| formula | symmetry | functional | electronic DOS at the Fermi energy [per eV per atom] |
|---|---|---|---|
| La₂AuIn₂ | C2/m | ML-r2SCAN meta-GGA | 0.7 |
| TiCoFe2Ir2Al2 | P4/nmm | ML-r2SCAN meta-GGA | 0.25 |
| Fe₇CoNi₈Sn₈Rh₈ | P4/mmm | ML-r2SCAN meta-GGA | 0.58 |
| SrAgZrTe₃ | P2₁/m | ML-r2SCAN+rVV10 | 0.36 |
| In4Ni2AgPt4Au | P21/m | ML-r2SCAN meta-GGA | 0.39 |
| MnMo₂Zn₂ | Cmmm | ML-r2SCAN meta-GGA | 0.47 |
| Co₂Ti₂Si | Immm | ML-r2SCAN meta-GGA | 0.8 |
| In₈MgAg₂ | C2/m | ML-r2SCAN meta-GGA | 0.39 |
| O3Sb7 | Im-3m | ML-r2SCAN meta-GGA | 0.31 |
| NiCaZn₂Ge₂ | P-3m1 | ML-r2SCAN meta-GGA | 0.37 |
| SrNb6Ni6 | C2/m | ML-r2SCAN meta-GGA | 0.8 |
| O2Bi5Ta5 | C2/m | ML-r2SCAN meta-GGA | 0.39 |
| Ca4Co2In4Sn | P2/m | ML-r2SCAN meta-GGA | 0.46 |
| Sr₅ScAg₄ | P4/mmm | ML-r2SCAN meta-GGA | 0.8 |
| TiNbO₄ | Pc | ML-r2SCAN meta-GGA | 0.11 |
| La₂NiSc₄Sb₃ | P-4m2 | ML-r2SCAN meta-GGA | 0.63 |
| Zr3Pt4Sn4 | P-3 | ML-r2SCAN meta-GGA | 0.27 |
| BiCoN2 | Amm2 | ML-r2SCAN meta-GGA | 0.22 |
| ScVGe | P4/nmm | ML-r2SCAN meta-GGA | 0.51 |
| Pd₂BiZn₃ | Fddd | ML-r2SCAN meta-GGA | 0.30 |
| Sc₃CoPt₂ | P-3m1 | ML-r2SCAN meta-GGA | 0.43 |
| Ba₆RhPd₃ | P2₁/c | ML-r2SCAN meta-GGA | 0.58 |
| Al4ZnAg2Sn4 | P-3m1 | ML-r2SCAN meta-GGA | 0.35 |
| Ti₆Ni₅Cu | P-1 | ML-r2SCAN meta-GGA | 0.8 |
| Mn₁₈Al₈Te₃O₃ | R-3m | ML-r2SCAN meta-GGA | 0.45 |
| Y₃IrAg₂ | Pmc2₁ | ML-r2SCAN meta-GGA | 0.69 |
| Y₄ThN₅ | R-3m | ML-r2SCAN meta-GGA | 0.15 |
| AgNiS₂ | R-3m | ML-r2SCAN meta-GGA | 0.31 |
| Ni₂Pd₆Mn | Fmmm | ML-r2SCAN meta-GGA | 0.7 |
| Sr₅NiPd₂ | Pbam | ML-r2SCAN meta-GGA | 0.45 |
| La₆MgS₂ | C2/m | ML-r2SCAN meta-GGA | 0.8 |
| BaSr₂Gd₃Pt₃ | C2 | ML-r2SCAN meta-GGA | 0.7 |